# ML estimates for materials that may not exist (not simulated directly)

ML-r2SCAN with HSE06's shift predicts that a-Ge0.55Te0.03S0.42 (remark: a learned potential made the glass; this method failed a lab check) has a predicted Tauc gap of 0.7 eV.